Estimated by a model fitted to DFT

| formula | space group | case | method | result |
|---|---|---|---|---|
| monoclinic HfO2 | P21/c | Sc on Hf's site next to interstitial N | estimated HSE06 | binding energy (positive = bound) for Sc_Hf′ + N_i^••• ⇌ (Sc_Hf–N_i)^•• 1.4 eV |
| m-O2Zr | - | aluminum–manganese complex (Al_Zr–Mn_i) | ML-predicted HSE06 | binding energy (positive = bound) for Al_Zr′ + Mn_i^× ⇌ (Al_Zr–Mn_i)′ 0.64 eV |
| zinc-blende Si0.5Ge0.5 | F-43m | boron–nitrogen complex (B_Si–N_i), an ordered alloy | ML-estimated HSE06 | binding energy (positive = bound) for B_Si′ + N_i^× ⇌ (B_Si–N_i)′ 0.44 eV |
| zinc-blende InP | F-43m | As on In's site next to interstitial O | ML-predicted HSE06 | binding energy (positive = bound) for neutral defects 0.45 eV |